Neither calculated nor measured, every value below is a machine-learned model's estimate of what the named method would find. Some random noise has been added.

With ML-predicted r2SCAN, the relaxed work of separation (impurity left on the energetically preferred surface) for the W(110)/TaN-terminated Ta2N(10-11) (ε-Fe2N structure) stack with Cl impurities at 1.1e15 cm⁻² between the layers (remark: not checked against measurements) is 0.7 J m⁻².
Method: ML-predicted r2SCAN+rVV10; property: relaxed interfacial work of separation; structure: Bi(0001) in contact with B-terminated W2B(001) (CuAl2 structure) across an interface containing a sheet density of 8.9e14 H atoms per cm² (remark: this method has passed no lab check, and failed one on pairs that react); value: 0.46 J m⁻².
The relaxed work of separation (cost per unit area of detaching the film, with the impurity on the more favourable face) that ML-predicted r2SCAN assigns to the Al(111)/Al-terminated AlB2(0001) (aluminium diboride structure) interface with 5.4 atoms/nm² of N (remark: not checked against measurements) is 1.2 J m⁻².
For the work of separation (relaxed separated slabs minus the joined interface, per unit area, with the impurity on its preferred side) for Au(111) bonded to AlF3(01-12) (rhombohedral trifluoride structure) with a sheet density of 2.1e14 H atoms per cm² in between (remark: this method failed a lab check: a work of adhesion's change between two substrates), the ML-predicted r2SCAN+rVV10 value is 0.49 J m⁻².
System: Mo(110) bonded to Si-terminated CoSi(111) (FeSi structure) with 8.0 atoms of Zr per square nanometre in between (remark: not checked against measurements); functional: ML-predicted r2SCAN; work of separation (relaxed separated slabs minus the joined interface, per unit area, with the impurity on its preferred side): 3.96 J m⁻².
[ML-predicted r2SCAN] The relaxed adhesion energy (work per area to split the interface, minimized over which surface keeps the impurity) for a film of TiN(001) on Mo2C(111) (ζ-Fe2N structure) with an amount of Si equivalent to 1/2 ML at the interface (remark: not checked against measurements) is about 0.6 J m⁻².
Question: For Ta(110)/Ti2N(111) (anti-rutile structure) with a sheet density of 5.5e14 O atoms per cm² between film and substrate (remark: this method has passed no lab check, and failed one on pairs that react), what is the relaxed separation work (lower of the values for leaving the impurity on the film or on the substrate) in ML-predicted r2SCAN+rVV10? Answer: 2.7 J m⁻².
For the Ir(111)/OsB2(210) (ruthenium diboride structure) interface with O at a dose of 1.3e15 cm^-2 (remark: not checked against measurements), ML-predicted r2SCAN gives the work of separation (relaxed, with the impurity staying on whichever surface gives the lower energy) as about 0.39 J m⁻².
Turning to Cu(001) on V2O5(001) (shcherbinaite structure) with 0.55 ML of N where the two meet (remark: this method failed a lab check: a work of adhesion's change between two substrates), the ML-predicted r2SCAN+rVV10 impurity-modified work of separation amounts to 0.4 J m⁻².
